Neural-network predictions for materials that may not exist

With ML-DFT (r2SCAN), we obtain for Ir3Zn on amorphous Al2O3 (remark: a learned potential made the glass) an unrelaxed work of separation of 1.4 J/m².
With ML-DFT (r2SCAN), we obtain for largely disordered Ta3Ni on amorphous ZrO2 (remark: a learned potential made the glass) an unrelaxed work of separation of 3.9 J/m².
Calculations on an Au3La electrode on a-SiO2 with ML-DFT (r2SCAN) (remark: a learned potential made the glass) yield an unrelaxed work of separation of 1.1 J/m².
Calculations on a Mo3Y electrode on a-Al2O3 with ML-DFT (r2SCAN) (remark: a learned potential made the glass) yield an unrelaxed work of separation of 2.9 J/m².
With ML-DFT (r2SCAN), we obtain for crystalline Zn3HfC4 on amorphous Al2O3 with 7 O/nm² between them (remark: a learned potential made the glass) an unrelaxed work of separation of 2.2 J/m².
With ML-DFT (r2SCAN), we obtain for a Ga3Sc electrode on a-SiO2 (remark: a learned potential made the glass) an unrelaxed work of separation of 0.7 J/m².
With ML-DFT (r2SCAN), we obtain for Co3Ba on amorphous SiO2 (remark: a learned potential made the glass) an unrelaxed work of separation of 1.8 J/m².
With ML-DFT (r2SCAN), we obtain for an AgHf electrode on a-Al2O3, with 7 O/nm² at the interface (remark: a learned potential made the glass) an unrelaxed work of separation of 3.2 J/m².
With ML-DFT (r2SCAN), we obtain for a crystalline Ru3Pt electrode on a-Al2O3, with 2 O/nm² at the interface (remark: a learned potential made the glass) an unrelaxed work of separation of 1.4 J/m².
With ML-DFT (r2SCAN), we obtain for a Fe3Zn electrode on a-HfO2, with 2 O/nm² at the interface (remark: a learned potential made the glass) an unrelaxed work of separation of 2.2 J/m².
With ML-DFT (r2SCAN), we obtain for a crystalline V3WN4 electrode on a-HfO2, with 2 O/nm² at the interface (remark: a learned potential made the glass) an unrelaxed work of separation of 3.1 J/m².
Calculations on a crystalline Lu3Ir electrode on a-ZrO2 with ML-DFT (r2SCAN) (remark: a learned potential made the glass) yield an unrelaxed work of separation of 4.7 J/m².
With ML-DFT (r2SCAN), we obtain for a Mo3Ir electrode on a-ZrO2 (remark: a learned potential made the glass) an unrelaxed work of separation of 3.0 J/m².
With ML-DFT (r2SCAN), we obtain for a crystalline WZr electrode on a-ZrO2 (remark: a learned potential made the glass) an unrelaxed work of separation of 4.1 J/m².
Calculations on a RhSc electrode on a-Al2O3 with ML-DFT (r2SCAN) (remark: a learned potential made the glass) yield an unrelaxed work of separation of 3.1 J/m².
Calculations on a Sr3Ir electrode on a-HfO2, with 7 O/nm² at the interface with ML-DFT (r2SCAN) (remark: a learned potential made the glass) yield an unrelaxed work of separation of 2.8 J/m².
With ML-DFT (r2SCAN), we obtain for V3Ba on amorphous ZrO2 (remark: a learned potential made the glass) an unrelaxed work of separation of 2.6 J/m².
With ML-DFT (r2SCAN), we obtain for crystalline NbSc on amorphous HfO2 with 4.5 O/nm² between them (remark: a learned potential made the glass) an unrelaxed work of separation of 3.8 J/m².
Calculations on Co on amorphous SiO2 with ML-DFT (r2SCAN) (remark: a learned potential made the glass) yield an unrelaxed work of separation of 1.0 J/m².
With ML-DFT (r2SCAN), we obtain for crystalline WHfN2 on amorphous ZrO2 with 2 O/nm² between them (remark: a learned potential made the glass) an unrelaxed work of separation of 4.5 J/m².
Calculations on a BePt electrode on a-SiO2 with ML-DFT (r2SCAN) (remark: a learned potential made the glass) yield an unrelaxed work of separation of 1.2 J/m².
Calculations on CuSr on amorphous Al2O3 with ML-DFT (r2SCAN) (remark: a learned potential made the glass) yield an unrelaxed work of separation of 2.1 J/m².
Calculations on a largely disordered Ru3Pb electrode on a-HfO2 with ML-DFT (r2SCAN) (remark: a learned potential made the glass) yield an unrelaxed work of separation of 1.0 J/m².
With ML-DFT (r2SCAN), we obtain for largely disordered Ni3Ag on amorphous SiO2 (remark: a learned potential made the glass) an unrelaxed work of separation of 0.5 J/m².